{"compound": "Ca2Ta2S7", "space_group": "C2/m", "method": "ML-r2SCAN", "remark": "without LO-TO splitting", "maximum zone-center phonon frequency (no LO-TO splitting) [1/cm]": 461}
{"compound": "melt-quenched amorphous Ti₁₈.₈Ta₉.₂Y₇.₅O₄₉.₇N₁₄.₈", "method": "ML-r2SCAN with HSE06's shift", "remark": "a learned potential made the glass; this method failed a lab check", "estimated Tauc bandgap E_g [eV]": 3.47}
{"compound": "LaGeON", "space_group": "Pmc21", "method": "ML-r2SCAN", "electronic dielectric constant": 6.91}
{"compound": "ordered Ta₀.₅Nb₀.₅Rh", "space_group": "No. 11", "method": "ML-r2SCAN", "shear modulus G [GPa]": 74}
{"compound": "metallic silver", "space_group": "No. 194", "system": "Fe in dilute solid solution", "method": "ML-r2SCAN", "solution energy relative to the elemental solute [eV]": 1.22}
{"compound": "VAu2 on O-terminated diamond(001)", "method": "ML-r2SCAN with HSE06 band edges", "remark": "this method failed a lab check", "Schottky barrier to the conduction band [eV]": 3.22}
{"compound": "CsNa₂H₃", "space_group": "No. 164", "method": "ML-r2SCAN+rVV10", "electron effective mass m* [mₑ]": 0.48}
{"compound": "melt-quenched amorphous (Zr₀.₉Ge₀.₀₈Si₀.₀₂)O₂", "method": "ML-r2SCAN", "remark": "a learned potential made the glass", "static relative permittivity ε_r": 22.1}
{"compound": "Sr₂PdTiO₆", "space_group": "No. 14", "method": "ML-r2SCAN", "remark": "without LO-TO splitting", "maximum zone-center phonon frequency (no LO-TO splitting) [1/cm]": 793}
{"compound": "amorphous Ge26Ga9Si5Se60", "method": "ML-HSE06", "remark": "a learned potential made the glass", "estimated bandgap without tail states [eV]": 2.24}
{"compound": "Cs₆RbGeP₄Au₄", "space_group": "No. 2", "method": "ML-r2SCAN+rVV10", "estimated VBM–CBM gap [eV]": 0.62}
{"compound": "Sr₃Al(BO₃)₃", "space_group": "No. 148", "method": "ML-r2SCAN", "heat of formation [eV per atom]": -3.09}
{"compound": "ZrAu₄Pt", "space_group": "No. 216", "method": "ML-r2SCAN", "estimated VBM–CBM gap [eV]": 0.00}
{"compound": "MgScF₅", "space_group": "No. 20", "system": "Vac_F defect", "method": "ML-HSE06", "remark": "further charges may be stable", "acceptor level (-1/0) above E_v [eV]": 8.31}
{"compound": "CsRb₂TlF₆", "space_group": "No. 14", "method": "ML-r2SCAN+rVV10, averaged at 300 K", "⟨m_h*⟩ [mₑ]": 10.7}
{"compound": "ScSbTe3", "space_group": "Pnma", "system": "Sb on Te's site, in the growth that favours it most", "method": "ML-r2SCAN+rVV10 with HSE06 band edges", "remark": "further charges may be stable", "defect formation energy at mid-gap [eV]": 0.45}